A fitted model's guesses for materials that may not exist (not calculations).

According to ML-r2SCAN, Au₅Cu₄Ga in #123 has a permittivity at 633 nm (ε2) of 7.5.

According to ML-r2SCAN, Ir2Fe2Ga in P4/mbm has a permittivity at 633 nm (ε2) of 30.0.

According to ML-r2SCAN+rVV10, AuCPtSn₂ in #119 has a permittivity at 633 nm (ε2) of 18.0.

According to ML-r2SCAN, BaRh₄Si₃ in #123 has a permittivity at 633 nm (ε2) of 17.2.

At the ML-r2SCAN level, ordered Ca₄Sn₀.₅Ge₀.₅Pb₃ in #123 shows a permittivity at 633 nm (ε2) of 6.7.

According to ML-r2SCAN, BaIrSnGe in P4/nmm has a permittivity at 633 nm (ε2) of 12.5.

According to ML-r2SCAN, Hf₃Ir₇Si₄ in #12 has a permittivity at 633 nm (ε2) of 19.9.

According to ML-r2SCAN, In₄MgMn₂Zr in #166 has a permittivity at 633 nm (ε2) of 24.4.

At the ML-r2SCAN level, Co₂RhSn in #12 shows a permittivity at 633 nm (ε2) of 20.5.

According to ML-r2SCAN, MnRu4Al3 in P-421m has a permittivity at 633 nm (ε2) of 16.8.

At the ML-r2SCAN level, Ga₄Pt₂RhSr in #166 shows a permittivity at 633 nm (ε2) of 15.2.

At the ML-r2SCAN level, IrSn₄ in #68 shows a permittivity at 633 nm (ε2) of 27.5.

At the ML-r2SCAN level, AlRh₄Sn₃Y₂ in #187 shows a permittivity at 633 nm (ε2) of 15.0.

At the ML-r2SCAN level, La₆RhZn in #139 shows a permittivity at 633 nm (ε2) of 22.7.

According to ML-r2SCAN, Fe₄TiW in #216 has a permittivity at 633 nm (ε2) of 33.1.

At the ML-r2SCAN level, Ge₄LaPd₄Y in #123 shows a permittivity at 633 nm (ε2) of 9.9.